Machine-learning estimates, not calculations

Calculations on Ir₄Si₅(001) (P2₁/m) grown on Rh(111) (Fm-3m) with ML-r2SCAN+rVV10 yield a work per unit area to separate the interface into two free surfaces of 4.51 J m⁻². With ML-r2SCAN+rVV10, we obtain for Im-3m Mo(100) on P6/mmm SrPd5(0001) a work per unit area to separate the interface into two free surfaces of 4.37 J m⁻². Calculations on Pt₃Ge₂(101) (Pnma) grown on AgScSe₂(0001) (P-3m1) with ML-r2SCAN+rVV10 (remark: this method failed a lab check: work of separation) yield a work per unit area to separate the interface into two free surfaces of 1.36 J m⁻². Calculations on ZrB₁₂(111) (Fm-3m) grown on RbN₃(001) (I4/mcm) with ML-r2SCAN+rVV10 (remark: this method failed a lab check: work of separation) yield a work per unit area to separate the interface into two free surfaces of 1.6 J m⁻². Calculations on HoMg(100) (Pm-3m) grown on YbIn(100) (Pm-3m) with ML-r2SCAN+rVV10 yield a work per unit area to separate the interface into two free surfaces of 2.66 J m⁻². Calculations on Co(111) (Fm-3m) grown on SnF₃(110) (Fm-3m) with ML-r2SCAN+rVV10 (remark: this method failed a lab check: work of separation) yield a work per unit area to separate the interface into two free surfaces of 1.07 J m⁻². Calculations on NiAl(110) on MoN(10−10) (δ-MoN structure) with ML-r2SCAN+rVV10 (remark: this method has passed no lab check, and failed one on pairs that react) yield a reversible work per unit area to separate the interface into two free surfaces of 2.24 J m⁻². Calculations on I4/mcm V5Si3(110) on P-4m2 AlGaAs2(100) [zincblende (110)] with ML-r2SCAN+rVV10 (remark: this method failed a lab check: work of separation) yield a work per unit area to separate the interface into two free surfaces of 2.62 J m⁻². Calculations on Ti₆O(10-10) (P-31c) grown on FeBO₃(10-11) (R-3c) with ML-r2SCAN+rVV10 (remark: this method failed a lab check: work of separation) yield a work per unit area to separate the interface into two free surfaces of 3.24 J m⁻². Calculations on KBr(110) (Fm-3m) grown on RbNdSe₂(10-14) (R-3m) with ML-r2SCAN+rVV10 yield a work per unit area to separate the interface into two free surfaces of 0.32 J m⁻². Calculations on FePt(001) (P4/mmm) grown on Cu₂CdSnTe₄(001) (I-42m) with ML-r2SCAN+rVV10 (remark: this method failed a lab check: work of separation) yield a work per unit area to separate the interface into two free surfaces of 2.54 J m⁻². Calculations on I4/mmm HfH2(101) on I4/mmm TiGa3(112) with ML-r2SCAN+rVV10 yield a work per unit area to separate the interface into two free surfaces of 2.28 J m⁻². Calculations on CaSc₂O₄(001) (Pnma) grown on BaS(100) (Fm-3m) with ML-r2SCAN+rVV10 yield a work per unit area to separate the interface into two free surfaces of 0.74 J m⁻². Calculations on HfO₂(110) (Pca2₁) grown on MoS₂(0001) (P6₃/mmc) with ML-r2SCAN+rVV10 yield a work per unit area to separate the interface into two free surfaces of 0.54 J m⁻². With ML-r2SCAN+rVV10, we obtain for a film of Ba(110) on corundum-structured Al₂O₃(01−12) (remark: this method failed a lab check: a work of adhesion's change between two substrates) a reversible work per unit area to separate the interface into two free surfaces of 0.94 J m⁻². With ML-r2SCAN+rVV10, we obtain for Os(0001) (P6₃/mmc) grown on Ti₃SiC₂(0001) (P6₃/mmc) a work per unit area to separate the interface into two free surfaces of 5.67 J m⁻². Calculations on GaN(110) (F-43m) grown on Li₃Sb(100) (Fm-3m) with ML-r2SCAN+rVV10 yield a work per unit area to separate the interface into two free surfaces of 1.98 J m⁻². With ML-r2SCAN+rVV10, we obtain for Fm-3m YB12(111) on P63/mmc MoS2(0001) (remark: this method failed a lab check: work of separation) a work per unit area to separate the interface into two free surfaces of 0.67 J m⁻². Calculations on Re(10-10) (P6₃/mmc) grown on InN(10-10) (P6₃mc) with ML-r2SCAN+rVV10 (remark: this method failed a lab check: work of separation) yield a work per unit area to separate the interface into two free surfaces of 2.98 J m⁻². Calculations on Pm-3m Ni3Ge(100) on P42/nmc ZrO2(101) with ML-r2SCAN+rVV10 (remark: this method failed a lab check: work of separation) yield a work per unit area to separate the interface into two free surfaces of 1.94 J m⁻². Calculations on TaN(11-20) (P-62m) grown on Co₂FeAl(100) (Fm-3m) with ML-r2SCAN+rVV10 yield a work per unit area to separate the interface into two free surfaces of 3.26 J m⁻². Calculations on Nb₃Te(100) (Pm-3n) grown on Cu(100) (Fm-3m) with ML-r2SCAN+rVV10 yield a work per unit area to separate the interface into two free surfaces of 3.01 J m⁻². Calculations on MgSiN₂(010) (Pna2₁) grown on CaWO₄(001) (I4₁/a) with ML-r2SCAN+rVV10 yield a work per unit area to separate the interface into two free surfaces of 2.05 J m⁻². Calculations on Co₂MnGa(111) (Fm-3m) grown on Ni₃B(001) (Pnma) with ML-r2SCAN+rVV10 yield a work per unit area to separate the interface into two free surfaces of 4.9 J m⁻².